{"compound": "SrCa2Zn2In2", "space_group": "R-3m, rhombohedral", "method": "ML-DFT-r2SCAN", "interband ε2 at 3 eV": 8.6}
{"compound": "AcBiOS2", "space_group": "P4/nmm, tetragonal", "method": "ML-r2SCAN+rVV10", "K [GPa]": 59}
{"compound": "MnSc2Se2O2", "space_group": "Cm, monoclinic", "method": "ML-r2SCAN and PBEsol+U", "maximum longitudinal piezoelectric stress coefficient [C m⁻²]": 0.74}
{"compound": "W(110)/molybdenum disilicide-type MoSi2(110)", "method": "ML-r2SCAN+rVV10", "interfacial spacing d [Å]": 2.20}